compound  space group  functional  elastic modulus c11 [GPa]
Mn₄Zn  #69  ML-r²SCAN  139
SrPtSn₂Si  #107  ML-r²SCAN  124
TaPdW₃  #63  ML-r²SCAN  417
Sb₄Se₃S₂  #12  ML-r²SCAN  54
Ni₃OsO  #221  ML-r²SCAN  342
CaPt2Sc8  Pbam  ML-r²SCAN  101
CaSb2O6  P-31m  ML-r²SCAN  266
Cu₂BeGeS₄  #121  ML-r²SCAN  128
LiTcO₄  #88  ML-r²SCAN  67
Hf₄AlC₂As  #187  ML-r²SCAN  292
Zn2Rh5B4  Fmmm  ML-r²SCAN  368
La₆SrO₃N₂  #8  ML-r²SCAN  133